Surrogate-model predictions

[ML-predicted r2SCAN+rVV10] InSe(0001) (P63/mmc)/LiF(100) (Fm-3m) interface: ideal work of separation = 0.21 J/m^2
[ML-predicted r2SCAN+rVV10] Bi(01-12) (R-3m)/CaSnO3(10-14) (R-3) interface (remark: this method failed a lab check: work of separation): ideal work of separation = 0.48 J/m^2